Neural-network predictions for materials that may not exist (not simulated directly).

[ML-r²SCAN] Ca3HfPd4 (P4/mmm): cohesive energy Ec = 4.29 eV atom⁻¹
[ML-r2SCAN+rVV10] trigonal LiSc(SeO₃)₂ (P3̄): cohesive energy Ec = 4.72 eV atom⁻¹
[ML-r2SCAN+rVV10] triclinic Ca₃YAlHf₅Ti₆O₂₈ (P1): cohesive energy Ec = 7.18 eV atom⁻¹
[ML-r²SCAN] monoclinic lithium metathioborate (P2₁): cohesive energy Ec = 4.33 eV atom⁻¹
[ML-r²SCAN] tetragonal titanium nickel germanide TiNi₅Ge (P4/mmm): cohesive energy Ec = 4.85 eV atom⁻¹
[ML-r²SCAN] rhombohedral BaSr₃(AsO₃)₄ (R32): cohesive energy Ec = 4.90 eV atom⁻¹
[ML-r2SCAN+rVV10] triclinic C₁₄H₁₇N₃O₅ (P1̄): cohesive energy Ec = 4.83 eV atom⁻¹
[ML-r2SCAN+rVV10] tetragonal intermetallic La₂RuCuBi₄ (P4̄m2): cohesive energy Ec = 4.21 eV atom⁻¹
[ML-r²SCAN] monoclinic intermetallic PaLa₅Pd₆ (P2/m): cohesive energy Ec = 4.97 eV atom⁻¹
[ML-r²SCAN] monoclinic NaGeAsSe₃ (Cc): cohesive energy Ec = 3.07 eV atom⁻¹
[ML-r²SCAN] monoclinic RbCa₂Lu₃In₂Te₈ (C2/m): cohesive energy Ec = 3.94 eV atom⁻¹
[ML-r²SCAN] tetragonal intermetallic RhCuSc₄ (I4/mcm): cohesive energy Ec = 4.72 eV atom⁻¹
[ML-r²SCAN] monoclinic AgCuGeSe₃ (Cc): cohesive energy Ec = 3.28 eV atom⁻¹
[ML-r²SCAN] tetragonal intermetallic Ti₈MnCo (P4/m): cohesive energy Ec = 4.58 eV atom⁻¹
[ML-r2SCAN+rVV10] monoclinic C₂H₆RbNO₄S₂ (P2₁/c): cohesive energy Ec = 4.05 eV atom⁻¹
[ML-r²SCAN] MnBi2S4 (P21/c): cohesive energy Ec = 3.41 eV atom⁻¹
[ML-r²SCAN] Ca8Mg4ScIr3O16 (P1): cohesive energy Ec = 5.66 eV atom⁻¹
[ML-r²SCAN] Co8P (I4/mmm): cohesive energy Ec = 4.63 eV atom⁻¹
[ML-r2SCAN+rVV10] tetragonal ordered Cd₀.₂Zn₀.₈S (I4̄): cohesive energy Ec = 3.23 eV atom⁻¹
[ML-r²SCAN] tetragonal calcium ruthenium gallium arsenide CaRu₂GaAs (P4/nmm): cohesive energy Ec = 4.61 eV atom⁻¹
[ML-r²SCAN] Ti6MnFe5 (Cmmm): cohesive energy Ec = 4.76 eV atom⁻¹
[ML-r²SCAN] Ta5FeMo6 (Immm): cohesive energy Ec = 6.67 eV atom⁻¹
[ML-r²SCAN] rhombohedral intermetallic Na₂Pd₂Ag₁₅ (R3̄m): cohesive energy Ec = 2.83 eV atom⁻¹
[ML-r²SCAN] tetragonal intermetallic CaInCu (P4/nmm): cohesive energy Ec = 3.10 eV atom⁻¹
[ML-r2SCAN+rVV10] tetragonal intermetallic ZrLi₂ (I4/mmm): cohesive energy Ec = 2.97 eV atom⁻¹
[ML-r²SCAN] hexagonal Th₂SiH₂Te (P6̄m2): cohesive energy Ec = 4.76 eV atom⁻¹
[ML-r²SCAN] Al2V4CrW26 (P-1): cohesive energy Ec = 7.24 eV atom⁻¹
[ML-r²SCAN] trigonal hafnium tantalum nitride Hf₁₆Ta₃N₁₃ (P3̄m1): cohesive energy Ec = 7.47 eV atom⁻¹
[ML-r²SCAN] orthorhombic ordered TaAs₀.₅P₀.₅ (Imm2): cohesive energy Ec = 6.39 eV atom⁻¹
[ML-r2SCAN+rVV10] triclinic C₁₇H₁₅ClP₂S₃ (P1̄): cohesive energy Ec = 4.85 eV atom⁻¹
[ML-r²SCAN] monoclinic Ca₃Sr₃Au₄Ga₄O₁₀ (Cc): cohesive energy Ec = 4.88 eV atom⁻¹
[ML-r2SCAN+rVV10] Li3Cr5S8 (R-3m): cohesive energy Ec = 4.24 eV atom⁻¹